Properties predicted by machine learning for real and hypothetical materials:

| crystal | symmetry | method | predicted VBM–CBM gap [eV] |
|---|---|---|---|
| K₃Y₂ThSe₆ (potassium yttrium thorium selenide) | C2/m, no. 12 | ML-r²SCAN+rVV10 | 0.00 |